Properties predicted by machine learning for possibly hypothetical materials (not calculations)

formula  space group  functional  electron-phonon resistivity at 300 K [μΩ cm]
trigonal Zr3O2N  P-3m1  ML-r²SCAN  48
orthorhombic TaGaC  Ama2  ML-r²SCAN  25
tetragonal SmAl3B4  P4/mmm  ML-r²SCAN  14
monoclinic ScRuAl2  C2/m  ML-r²SCAN  40
orthorhombic Y2Ni5Ge3  Cmc21  ML-r²SCAN  73
tetragonal HfMn2Si2  I4/mmm  ML-r²SCAN  22
La3Hf3IrPt  P-43m  ML-r²SCAN  109
rhombohedral Ag2Ta2Se5  R-3m  ML-r²SCAN  142
hexagonal Ca6IrTe2  P-62m  ML-PBEsol+SOC  101
Sc6PdAl5  Cmmm  ML-PBEsol+SOC  47
hexagonal Ce4DyIn6Au4  P63/mmc  ML-r²SCAN  92
orthorhombic V4GaC2  Cmcm  ML-GGA-PBEsol  47